Estimated by a model fitted to DFT

ML-predicted r2SCAN+rVV10 predicts that a MgI2 (01-11) (P-3m1)/PdP2O6 (210) (Pmna) stack has a work of separation of 1.39 J/m². ML-predicted r2SCAN+rVV10 gives Pm-3m BaNbO3(100) on P6/mmm ScB2(10-11) a work of separation of 2.33 J/m². ML-predicted r2SCAN+rVV10 predicts that Fd-3m ZnGa2O4(100) on Pnnm OsP2(101) has a work of separation of 2.27 J/m². ML-predicted r2SCAN+rVV10 predicts that a Ta2N (10-10) (P-31m)/Pd2B (010) (Pnnm) stack has a work of separation of 3.19 J/m².